At the ML-r2SCAN+rVV10 with HSE06 band edges level, a sulfur monovacancy in SrYAuTe2S (space group Cmcm) (defect formation energy minimized over growth conditions) (remark: further charges may be stable) shows a defect formation energy at mid-gap of 1.88 eV.
At the ML-r²SCAN level, a single silicon impurity atom in Fe (space group Pm-3n) shows a solution energy relative to the elemental solute of -0.96 eV.
At the ML-r²SCAN level, the (110) surface plane of CuCo4S8 (copper cobalt sulfide) (space group F-43m) shows a work function φ of 5.67 eV.
According to ML-r²SCAN, Na5Hg2 (space group Ibam) has an enthalpy of formation of -0.14 eV/atom.
According to ML-r2SCAN+rVV10, the LaOI homobilayer (remark: this method failed a lab check) has a separation energy per unit area of 0.257 J m⁻².
At the ML-HSE06 level, Pt(S2)(SH)·3H2O (space group P2_1/m) shows a predicted band gap of 1.86 eV.
At the ML-HSE06 level, Ag2ZnGeSe2S2 (space group C2) shows a predicted band gap of 1.48 eV.
According to ML-r2SCAN+rVV10, V3Te4 (vanadium telluride) (space group P6_3/m) has a predicted band gap of 0.00 eV.